Estimates for ideal, clean interfaces

## P4/mbm Hf3Ge2(100) on I4/mmm Ba2ZrS4(001)
estimated r²SCAN+rVV10 results
remark: this method failed a lab check: work of separation
work of separation: 1.7 J/m^2

## Cmcm HfGe₂(010)/Pnnm RuP₂(101) interface
estimated r²SCAN+rVV10 results
remark: this method failed a lab check: work of separation
work of separation: 3.1 J/m^2

## P63/mcm Ti5Si3(0001) on P-6m2 WN(0001)
estimated r²SCAN+rVV10 results
work of separation: 5.9 J/m^2

## P4/mmm TiAl(110)/C2/m Pt₃Si(11-1) interface
estimated r²SCAN+rVV10 results
work of separation: 4.3 J/m^2

## Co(0001)/NiGe(011)
estimated r²SCAN+rVV10 results
remark: this method has passed no lab check, and failed one on pairs that react
work of separation: 3 J/m^2

## Fm-3m Yb(111)/P-3m1 MgBe₂N₂(0001) interface
estimated r²SCAN+rVV10 results
remark: this method failed a lab check: work of separation
work of separation: 0.6 J/m^2

## P42/n Zr3Ge(100) on P63/mmc MnAs(10-10)
estimated r²SCAN+rVV10 results
work of separation: 2.9 J/m^2

## P-31m Ta2N(10-10) on P2/c MgWO4(110)
estimated r²SCAN+rVV10 results
remark: this method failed a lab check: work of separation
work of separation: 2 J/m^2

## P63/mmc ZrNi3(10-10) on Fm-3m Cu(110)
estimated r²SCAN+rVV10 results
work of separation: 3.7 J/m^2

## P2₁/m TaSe₃(001)/I4/mcm Mo₅Si₃(100) interface
estimated r²SCAN+rVV10 results
work of separation: 1.8 J/m^2

## Pm-3m AuZn(100)/R-3m Ba₃Nb₂O₈(0001) interface
estimated r²SCAN+rVV10 results
remark: this method failed a lab check: work of separation
work of separation: 0.5 J/m^2

## P6₃/mmc Ti₂AlN(0001)/Fd-3m YIr₂(111) interface
estimated r²SCAN+rVV10 results
work of separation: 4.2 J/m^2

## Fm-3m ScB₁₂(111)/P6/mmm SrPd₅(0001) interface
estimated r²SCAN+rVV10 results
work of separation: 4.6 J/m^2

## C2/m Ni₃Sn₄(100)/Fd-3m TiW(111) [bcc (111)] interface
estimated r²SCAN+rVV10 results
work of separation: 4.4 J/m^2

## I-4 Ni₃P(100)/Pm-3m NbO(100) interface
estimated r²SCAN+rVV10 results
work of separation: 4.2 J/m^2

## Im-3m V(100) on I4/mmm TaNi2(001)
estimated r²SCAN+rVV10 results
work of separation: 4.5 J/m^2